# Output of a DFT surrogate for real and hypothetical materials (not simulated directly)

We ran ML-DFT (r2SCAN) on La2Cr3O12 (lanthanum chromium oxide) in Fddd and found that its electron effective mass m* is 2.66 m₀.

When Ba2LiMg3CdGaO8 in P21 is calculated with ML-DFT (r2SCAN), the electron effective mass m* is 0.43 m₀.